Surrogate-model predictions

β-trisilicon tetranitride, complex of a Si-on-N antisite defect and a Sr-for-Si substitution / ML-predicted HSE06 / binding energy (positive if they attract) (Si_N(+2) + Sr_Si(+1) → Si_N–Sr_Si(+3)) 5.74 eV
monoclinic hafnium(IV) oxide (P21/c), complex of a B-for-Hf substitution and a Zr-for-Hf substitution / ML-HSE06 / binding energy (positive if they attract) (B_Hf(+2) + Zr_Hf(0) → B_Hf–Zr_Hf(+2)) 0.08 eV
gallium mononitride, complex of a F-for-N substitution and the N vacancy / ML-predicted HSE06 / binding energy (positive if they attract) (Fermi level at mid-gap) -0.69 eV
zinc monoxide, complex of a Li-for-Zn substitution and a Zr-for-Zn substitution / ML-HSE06 / binding energy (positive if they attract) (between neutral defects) 3.51 eV
Si2N2O (Cmc21), Al on Si's site next to Zn on Si's site / estimated HSE06 / binding energy (positive if they attract) (Al_Si(-1) + Zn_Si(-1) → Al_Si–Zn_Si(-2)) -0.4 eV
α-Al2O3 (R-3c), interstitial F next to interstitial Fe / estimated HSE06 / binding energy (positive if they attract) (F_i(-1) + Fe_i(+2) → F_i–Fe_i(+1)) 1.47 eV
germanium, complex of a Ge vacancy and an interstitial Cr atom / ML-predicted HSE06 / binding energy (positive if they attract) (v_Ge(-1) + Cr_i(+1) → v_Ge–Cr_i(0)) 2.36 eV
magnesium monoxide, complex of a F-for-O substitution and the Mg vacancy / surrogate HSE06 / binding energy (positive if they attract) (F_O(+1) + v_Mg(0) → F_O–v_Mg(+1)) 0.62 eV
tetragonal rutile tin(IV) oxide, complex of an interstitial Cu atom and an interstitial Mn atom / estimated HSE06 / binding energy (positive if they attract) (Cu_i(+1) + Mn_i(0) + e⁻ → Cu_i–Mn_i(0)) 0.73 eV
monoclinic zirconium(IV) oxide (P21/c), complex of a Ga-for-Zr substitution and an In-for-Zr substitution / surrogate HSE06 / binding energy (positive if they attract) (between neutral defects) 1.36 eV
C (Fd-3m), B on C's site next to Pd on C's site / ML-HSE06 / binding energy (positive if they attract) (Fermi level at the conduction band's bottom) -1.78 eV
rhombohedral perovskite lanthanum aluminium oxide, complex of an Al-on-O antisite defect and a Re-for-La substitution / estimated HSE06 / binding energy (positive if they attract) (Al_O(0) + Re_La(+1) → Al_O–Re_La(+1)) 2.57 eV
gallium monoarsenide, complex of a Ga-on-As antisite defect and an interstitial Na atom / estimated HSE06 / binding energy (positive if they attract) (Ga_As(-2) + Na_i(+1) → Ga_As–Na_i(-1)) 0.85 eV
4H-carborundum, complex of an interstitial F atom and an interstitial Mn atom / ML-estimated HSE06 / binding energy (positive if they attract) (F_i(-1) + Mn_i(+2) → F_i–Mn_i(+1)) 1.62 eV
aluminium nitride, complex of a Ge-for-Al substitution and a Sr-for-Al substitution / surrogate HSE06 / binding energy (positive if they attract) (Ge_Al(+1) + Sr_Al(0) → Ge_Al–Sr_Al(+1)) 0.27 eV
low quartz (silicon(IV) oxide), complex of a Zr-for-Si substitution and an interstitial Cr atom / ML-predicted HSE06 / binding energy (positive if they attract) (Fermi level at the valence band's top) 0.41 eV
hexagonal lanthanum sesquioxide (P-3m1), complex of an As-for-La substitution and a Br-for-O substitution / ML-HSE06 / binding energy (positive if they attract) (As_La(-4) + Br_O(-1) → As_La–Br_O(-5)) 1.29 eV
CuAu-I ordered In0.5Ga0.5As, complex of a Re-for-Ga substitution and a Ti-for-Ga substitution, ordered arrangement of the alloy atoms / ML-HSE06 / binding energy (positive if they attract) (Fermi level at the valence band's top) -0.38 eV
alpha-tin(II) oxide, complex of a N-for-O substitution and a Zr-for-Sn substitution / surrogate HSE06 / binding energy (positive if they attract) (between neutral defects) 0.21 eV
bixbyite yttrium sesquioxide, complex of a Si-for-Y substitution and a W-for-Y substitution / ML-HSE06 / binding energy (positive if they attract) (Si_Y(-1) + W_Y(+1) → Si_Y–W_Y(0)) 1.27 eV
gallium monophosphide, complex of a Li-for-Ga substitution and a Sn-for-Ga substitution / surrogate HSE06 / binding energy (positive if they attract) (Fermi level at mid-gap) 0.72 eV
indium monophosphide, complex of a Nb-for-In substitution and a Zr-for-In substitution / ML-HSE06 / binding energy (positive if they attract) (Nb_In(+2) + Zr_In(+1) → Nb_In–Zr_In(+3)) -0.55 eV
beta-gallium sesquioxide (C2/m), complex of a Li-for-Ga substitution and a Sr-for-Ga substitution / ML-estimated HSE06 / binding energy (positive if they attract) (Li_Ga(+1) + Sr_Ga(0) → Li_Ga–Sr_Ga(+1)) 1.88 eV
elemental silicon, complex of an interstitial Na atom and an interstitial Ni atom / ML-HSE06 / binding energy (positive if they attract) (Fermi level at the valence band's top) 0.06 eV
monoclinic indium gallium zinc oxide (P2/m), complex of a Nb-for-Zn substitution and the Ga self-interstitial, ordered arrangement of the alloy atoms / surrogate HSE06 / binding energy (positive if they attract) (Nb_Zn(+1) + Ga_i(+1) + 2 e⁻ → Nb_Zn–Ga_i(0)) 0.38 eV
hexagonal boron nitride, complex of a C-for-B substitution and an interstitial Li atom / ML-estimated HSE06 / binding energy (positive if they attract) (C_B(0) + Li_i(-1) → C_B–Li_i(-1)) 1.69 eV
zinc monoselenide, complex of a Nb-for-Zn substitution and a Ni-for-Zn substitution / ML-HSE06 / binding energy (positive if they attract) (between neutral defects) 0.53 eV
rutile GeO2 (P42/mnm), Cl on O's site next to Si on Ge's site / estimated HSE06 / binding energy (positive if they attract) (Fermi level at mid-gap) -0.03 eV
zincblende Si0.5Ge0.5, complex of a P-for-Ge substitution and a Se-for-Si substitution, ordered arrangement of the alloy atoms / ML-HSE06 / binding energy (positive if they attract) (between neutral defects) 0.88 eV
monoclinic ordered Hf0.5Zr0.5O2 (Pc), complex of a Si-for-Hf substitution and an interstitial Cu atom, ordered arrangement of the alloy atoms / estimated HSE06 / binding energy (positive if they attract) (between neutral defects) 1.35 eV
2H-MoS2 (P63/mmc), Re on Mo's site next to Ta on Mo's site / estimated HSE06 / binding energy (positive if they attract) (Re_Mo(+1) + Ta_Mo(-1) → Re_Mo–Ta_Mo(0)) 0.36 eV